According to ML-r2SCAN, Mg in Ni at 900 K has a grain-boundary segregation free energy ΔG_seg of -0.55 eV.
According to ML-r2SCAN, Al with Cl in solid solution (850 K) has a grain-boundary segregation free energy ΔG_seg of -1.39 eV.
At the ML-r2SCAN level, Cu with Br in solid solution (500 K) shows a grain-boundary segregation free energy ΔG_seg of -1.15 eV.
At the ML-r2SCAN level, Ca solute in hcp Co at 400 K shows a grain-boundary segregation free energy ΔG_seg of -1.40 eV.
According to ML-r2SCAN, S in Rh at 900 K has a grain-boundary segregation free energy ΔG_seg of -1.52 eV.
At the ML-r2SCAN level, Ir with Mg in solid solution (700 K) shows a grain-boundary segregation free energy ΔG_seg of -0.40 eV.
According to ML-r2SCAN, Ta with Tc in solid solution (750 K) has a grain-boundary segregation free energy ΔG_seg of -0.18 eV.
According to ML-r2SCAN, Al with Cl in solid solution (500 K) has a grain-boundary segregation free energy ΔG_seg of -1.42 eV.
At the ML-r2SCAN level, Ag with Se in solid solution (550 K) shows a grain-boundary segregation free energy ΔG_seg of -0.33 eV.
According to ML-r2SCAN, Al with Se in solid solution (800 K) has a grain-boundary segregation free energy ΔG_seg of -0.87 eV.
At the ML-r2SCAN level, Al with N in solid solution (400 K) shows a grain-boundary segregation free energy ΔG_seg of -0.41 eV.
According to ML-r2SCAN, Al with Nb in solid solution (850 K) has a grain-boundary segregation free energy ΔG_seg of -0.36 eV.
At the ML-r2SCAN level, Tc solute in hcp Co at 800 K shows a grain-boundary segregation free energy ΔG_seg of -0.22 eV.
According to ML-r2SCAN, Cu with Rh in solid solution (800 K) has a grain-boundary segregation free energy ΔG_seg of -0.13 eV.
At the ML-r2SCAN level, Al with La in solid solution (550 K) shows a grain-boundary segregation free energy ΔG_seg of -1.81 eV.
According to ML-r2SCAN, Al with Cl in solid solution (450 K) has a grain-boundary segregation free energy ΔG_seg of -1.41 eV.
According to ML-r2SCAN, Mo with La in solid solution (400 K) has a grain-boundary segregation free energy ΔG_seg of -2.13 eV.
At the ML-r2SCAN level, Ti with Bi in solid solution (850 K) shows a grain-boundary segregation free energy ΔG_seg of -0.37 eV.
At the ML-r2SCAN level, Pt with H in solid solution (650 K) shows a grain-boundary segregation free energy ΔG_seg of -0.13 eV.
At the ML-r2SCAN level, Mo with O in solid solution (550 K) shows a grain-boundary segregation free energy ΔG_seg of -2.69 eV.
At the ML-r2SCAN level, Mo solute in hcp Co at 600 K shows a grain-boundary segregation free energy ΔG_seg of -0.25 eV.
At the ML-r2SCAN level, Cu with Ba in solid solution (750 K) shows a grain-boundary segregation free energy ΔG_seg of -2.28 eV.
According to ML-r2SCAN, Cu with Sr in solid solution (400 K) has a grain-boundary segregation free energy ΔG_seg of -2.00 eV.
At the ML-r2SCAN level, Ti with Br in solid solution (400 K) shows a grain-boundary segregation free energy ΔG_seg of -0.58 eV.